These calculated values have been blurred a little, so none is exact

compound, symmetry, case, method, binding energy (positive if they attract) (between neutral defects) [eV]
diamond cubic silicon, Fd-3m, complex formed by O in an interstitial position and a substitutional Bi impurity, approximate DFT-HSE06, -0.14
wurtzite GaN, P63mc, Be on Ga's site next to Mn on Ga's site, approximate DFT-HSE06, 1.13